Task: estimate the ML-HSE06 hybrid DFT result for glassy Ge–Sb–Se–S (29 at.% Ge, 5 at.% Sb, 37 at.% Se and 29 at.% S) (remark: a learned potential made the glass).
Answer: predicted energy gap excluding band tails 2.50 eV

Task: estimate the ML-HSE06 hybrid DFT result for glassy AlTaLaSiO$_{x}$ (Al:Ta:La:Si = 43:29:17:11) (remark: a learned potential made the glass).
Answer: predicted E$_{gap}$ (incl. tail states) 5.21 eV

Q: What does ML-HSE06 hybrid DFT give for glassy SiLaAlO$_{x}$ (Si:La:Al = 48:35:17) (remark: a learned potential made the glass)?
A: The predicted E$_{gap}$ (incl. tail states) is 5.72 eV.

Q: What does ML-r2SCAN meta-GGA give for glassy silicon yttrium oxide (Y/(Si+Y) = 0.24) (remark: a learned potential made the glass)?
A: The predicted E$_{gap}$ (incl. tail states) is 4.77 eV.

Task: estimate the ML-HSE06 hybrid DFT result for glassy GaAlTaO$_{x}$ (Ga:Al:Ta = 49:41:10) (remark: a learned potential made the glass).
Answer: predicted E$_{gap}$ (incl. tail states) 4.71 eV

Q: What does ML-HSE06 hybrid DFT give for glassy La–Ge–Se (5 at.% La, 31 at.% Ge and 64 at.% Se) (remark: a learned potential made the glass)?
A: The predicted energy gap excluding band tails is 2.26 eV.

Task: estimate the ML-HSE06 hybrid DFT result for glassy SiSe (atomic ratio Si:Se = 50:50) (remark: a learned potential made the glass).
Answer: predicted energy gap excluding band tails 2.36 eV

Q: What does ML-HSE06 hybrid DFT give for glassy Ga–Si–Te (5 at.% Ga, 10 at.% Si and 85 at.% Te) (remark: a learned potential made the glass)?
A: The predicted energy gap excluding band tails is 1.29 eV.

Q: What does ML-r2SCAN+D3 give for glassy Ge–Si–As–Se–S (20 at.% Ge, 12 at.% Si, 8 at.% As, 44 at.% Se and 16 at.% S) (remark: a learned potential made the glass)?
A: The predicted energy gap excluding band tails is 1.88 eV.

Task: estimate the ML-HSE06 hybrid DFT result for glassy Ge–Sb–S (16 at.% Ge, 25 at.% Sb and 59 at.% S) (remark: a learned potential made the glass).
Answer: predicted energy gap excluding band tails 2.50 eV

Task: estimate the ML-HSE06 hybrid DFT result for amorphous Si78Ta17Al5 oxynitride with 6% N (remark: a learned potential made the glass).
Answer: predicted E$_{gap}$ (incl. tail states) 4.30 eV

Task: estimate the ML-r2SCAN+D3 result for glassy Ge–Te–Se (34 at.% Ge, 14 at.% Te and 52 at.% Se) (remark: a learned potential made the glass).
Answer: predicted energy gap excluding band tails 1.38 eV